Estimates, from a fitted model

ML-estimated forbidden gap [eV]
GaAs0.6Sb0.4 [F-43m] 0.78
Li2Al2GeSe6 2.82
SrIn2Si4N4 [#121] 2.10
HgNdOSe 1.82
BaZrSeS2 1.65
Ca0.75Fe2.25Se4 0.43
Lu0.98Ce0.02AsO4 5.74
Sm3HoMg2Si2O12 6.39